A fitted model's guesses (not calculations)

We ran ML-r2SCAN meta-GGA on amorphous SiO₂/HfO₂ with a mixed-oxide dipole layer (75% Te, 25% Pb) (remark: a learned potential made the glass; this method failed a lab check; the HfO2 is largely crystalline) and found that its ΔV_th is -0.857 V.

We ran ML-r2SCAN meta-GGA on amorphous SiO₂/HfO₂ with a mixed-oxide dipole layer (75% Be, 25% Sr) (remark: a learned potential made the glass; this method failed a lab check; the HfO2 is largely crystalline) and found that its ΔV_th is -0.315 V.

We ran ML-r2SCAN meta-GGA on amorphous SiO2/HfO2 with an oxide layer of 75% Pm and 25% Ce (remark: a learned potential made the glass; this method failed a lab check; the HfO2 is largely crystalline) and found that its ΔV_th is -0.526 V.

When amorphous SiO₂/HfO₂ with a mixed-oxide dipole layer (75% Sr, 25% P) is calculated with ML-r2SCAN meta-GGA (remark: a learned potential made the glass; this method failed a lab check; the HfO2 is largely crystalline), the ΔV_th is -0.944 V.

We ran ML-r2SCAN meta-GGA on amorphous SiO₂/HfO₂ with a mixed-oxide dipole layer (50% Mo, 50% Zr) (remark: a learned potential made the glass; this method failed a lab check; the HfO2 is largely crystalline) and found that its ΔV_th is -0.177 V.

We ran ML-r2SCAN meta-GGA on amorphous SiO₂/HfO₂ with a mixed-oxide dipole layer (75% Ca, 25% C) (remark: a learned potential made the glass; this method failed a lab check; the HfO2 is largely crystalline) and found that its ΔV_th is -0.805 V.

When amorphous SiO₂/HfO₂ with a mixed-oxide dipole layer (50% Ge, 50% Y) is calculated with ML-r2SCAN meta-GGA (remark: a learned potential made the glass; this method failed a lab check; the HfO2 is largely crystalline), the ΔV_th is -0.190 V.

When amorphous SiO2/HfO2 with an oxide layer of 50% Li and 50% W is calculated with ML-r2SCAN meta-GGA (remark: a learned potential made the glass; this method failed a lab check; the HfO2 is largely crystalline), the ΔV_th is -0.651 V.